# Estimates from a network trained on simulations (not simulated directly)

Calculations on OsAsO4 (P2_1/m) with ML-DFT-r2SCAN yield a predicted band gap of 0.66 eV. With ML-DFT-r2SCAN, we obtain for strontium aluminum tantalate (C2/m) a static dielectric constant of 23.9. Calculations on GeSe(001) [Pnma] deposited on HfS2(0001) [P-3m1] with ML-r2SCAN+rVV10 with HSE06 band edges yield a valence offset (film less substrate) of 1.43 eV. Calculations on v_{Ta}^0 in tantalum niobium carbide TaNb4C4 (C2/m) (Ta-rich conditions) with ML-r2SCAN+rVV10 yield a formation energy of 4.46 eV. With ML-r2SCAN+rVV10, we obtain for the AsS2 (11-1) surface (P2_1) an ionization potential of 5.69 eV. With ML-RPBE, we obtain for a (11-20) slab of neodymium nickel aluminum oxide Nd3NiAlO7 (P6_3) an adsorption energy of H by RPBE of -0.02 eV. Calculations on an a-Tm0.6Nb0.4O1.9/GaN gate stack with ML-r2SCAN with hybrid band edges (remark: a learned potential made the glass; this method failed a lab check; 4f levels left out) yield an electron barrier of 1.14 eV. Calculations on IrPdPt3 (P-1) with ML-DFT-PBEsol yield a formation energy of 0.03 eV per atom. Calculations on crystalline MoNi on amorphous ZrO2 with 7 O/nm² between them with ML-DFT-r2SCAN (remark: a learned potential made the glass) yield a unrelaxed work of separation of 2.64 J/m². Calculations on SiGe (62.5% Ge)/Si0.28125Ge0.65625Sn0.0625 on a (110) Si0.03125Ge0.96875 substrate with ML-HSE06 + spin-orbit coupling (remark: this method failed a lab check) yield a hole barrier from the first layer into the second of -0.12 eV. With ML-r2SCAN with HSE06 band edges, we obtain for N on S's site in LaCuTeS (P21/c) (remark: further charges may be stable) a transition level above valence band (0/-1) of 0.00 eV. With ML-r2SCAN+rVV10, we obtain for the ruthenium aluminum antimonide Ru3Al2Sb5 (I-43m) a shear modulus of 75 GPa.